ML-HSE06 gives KMgGaAs₂ [Cccm] a predicted E_g^dir of 1.42 eV.